Predictions of a model fitted to DFT for materials that may not exist (not simulated directly):

ML-r2SCAN run on YScNb2Si3 (space group Cm) finished: smallest intraband plasma frequency = 1.92 eV
ML-r2SCAN run on Y₆Ni₂Au (space group Immm) finished: smallest intraband plasma frequency = 1.43 eV
ML-r2SCAN run on Ti6CuGa (space group P4/mmm) finished: smallest intraband plasma frequency = 1.99 eV
ML-r2SCAN run on SrAl2Zn2 (space group I4/mmm) finished: smallest intraband plasma frequency = 5.46 eV
ML-r2SCAN run on Ca₃AgAu₂ (space group P4/mmm) finished: smallest intraband plasma frequency = 6.15 eV
ML-r2SCAN run on SiFe₂ (space group Cmcm) finished: smallest intraband plasma frequency = 4.18 eV
ML-r2SCAN run on NiPd₄Au₃ (space group I4/mmm) finished: smallest intraband plasma frequency = 4.55 eV
ML-r2SCAN run on SrHg₂Sb₂ (space group C2/m) finished: smallest intraband plasma frequency = 0.77 eV